Estimates, from a fitted model

Columns: ML-estimated enthalpy of formation [eV per atom]; ML-estimated highest Γ-point phonon frequency [cm⁻¹]
SnSb4Se3S5 is -0.31 309
NdPO₃ (P2₁/m, #11) is -3.2 943
GaFe₂₅O₃₉ is -1.7 658
CoBr₃ is -0.59 276
Rb₂CrPO₄ is -2.3 1001
Rb2SnBr3C3F6 is -1.6 1284
AlCo₂ is -0.32 365
KSn₃Br₁₃ is -1.0 257
SrAlSnO4F is -3.0 861
H₃MoN₃ (Cc, #9) is -0.14 2998
Ta₂Al₁₇ is -0.16 361
Cu₂Zn₀.₈₅Be₀.₁₅SnSe₄ is -0.49 373
Na₂Cu is 0.11 207
CoH3 is 0.09 1665
PtAu is 0.03 150
LaAl₀.₃Ni₄.₇ is -0.29 311
BiO4 is -0.41 937
Fe2Au is 0.08 249
Ir(CrO₄)₂ (C2/m, #12) is -1.3 960
YbSnBr₄Cl₃ is -1.5 308
K4Sb3 is -0.53 189
Ge₀.₉₃Sn₀.₀₇ is -0.01 293
HfAl₀.₁₅Ni₂.₈₅ (Pm3̄m, #221) is -0.51 283
SnCl4 is -1.1 402
Sb₈O₁₅ is -1.6 808
Sr2PbP2 is -1.0 278
GaCr₂ is -0.06 282
Mn13Lu2 is -0.09 296
Li₈GeS₆ (F4̄3m, #216) is -1.3 468
AgSb₃ is 0.02 156
Pr₄O is -1.2 250
Ta2H0.282Pt0.658 is -0.38 569